Approximate values: calculated results with some random noise added.

Result for K migration by the interstitial mechanism in Al2O3 (R-3c, corundum, charge +1), approximate r2SCAN meta-GGA level, Em in the (0 0 1) plane: about 2.62 eV.
Result for diffusion of the P_Te-v_Te complex in zincblende zinc telluride (q=+1), approximate r2SCAN meta-GGA level, energy barrier for three-dimensional migration: about 2.56 eV.
If approximate HSE06 hybrid DFT is used for Al migration by the vacancy mechanism in Ga2O3 (C2/m, β-phase, on Ga's site, paired with a vacancy of Ga, charge -3) (remark: r2SCAN's barrier changed by -0.31 eV from the smaller supercell to the larger, so it may not be converged in the cell's size), the resulting migration barrier along [0 1 0] is about 2.6 eV.
In the approximate HSE06 hybrid DFT description of Ru_i diffusion in wurtzite beryllia (q=+1, unpaired electrons: 1), the Em in the (0 0 1) plane is about 1.1 eV.
According to approximate HSE06 hybrid DFT, the energy barrier for three-dimensional migration for diffusion of the Al_B-v_B complex in zincblende boron monoarsenide (q=-3) (remark: The r2SCAN search in 216 sites also met a path whose top is at only about 3.4 eV) equals about 3.65 eV.
Approximate HSE06 hybrid DFT | diffusion of the Ti_Mg-v_Mg complex in rocksalt magnesia (q=0) | energy barrier for three-dimensional migration | about 2.92 eV
If you need the Em in the (1 0 0) plane for F_i diffusion in monoclinic hafnium dioxide (q=-1), approximate r2SCAN meta-GGA gives 1.80 eV.
